Surrogate-model predictions for materials that may not exist (not first-principles results):

[ML-r2SCAN+rVV10] Bi₂Na₄O (space group Amm2): predicted VBM–CBM gap = 0.00 eV
[ML-r2SCAN] Sm2Zr2O7 (space group Fd-3m) (remark: 4f levels left out): predicted VBM–CBM gap = 3.88 eV
[ML-r2SCAN] Au₅Co₄Nb (space group P4/m): predicted VBM–CBM gap = 0.00 eV
[ML-r2SCAN+rVV10] Li₇Rb₂As₃ (space group R3m): predicted VBM–CBM gap = 1.05 eV
[ML-r2SCAN] Hg₃Zn₃YF₁₇ (space group P-6m2): predicted VBM–CBM gap = 0.00 eV
[ML-r2SCAN+rVV10] YCuSnS3 (space group C2/c): predicted VBM–CBM gap = 1.46 eV
[ML-r2SCAN+rVV10] AuBiO3 (space group P21/m): predicted VBM–CBM gap = 1.02 eV
[ML-r2SCAN] TlPO3 (space group P21/c): predicted VBM–CBM gap = 4.32 eV
[ML-r2SCAN+rVV10] ZrCa₄N₄ (space group P-1): predicted VBM–CBM gap = 1.66 eV
[ML-r2SCAN] PdGe₁₅O₃₂ (space group C2): predicted VBM–CBM gap = 1.92 eV
[ML-r2SCAN+U+rVV10] BiInMn₃SrO₈ (space group P-1): predicted VBM–CBM gap = 0.61 eV
[ML-r2SCAN+rVV10] Ga₄CdAs₄Se (space group Pmn2₁): predicted VBM–CBM gap = 0.77 eV
[ML-r2SCAN] Au₃Cu₄Pt (space group I4/mmm): predicted VBM–CBM gap = 0.00 eV
[ML-r2SCAN] Cu2GaPN4 (space group I-4): predicted VBM–CBM gap = 0.44 eV
[ML-r2SCAN] O6PtGa3 (space group P21/m): predicted VBM–CBM gap = 0.36 eV
[ML-r2SCANh] alpha-Al₂SrO₄: predicted VBM–CBM gap = 5.92 eV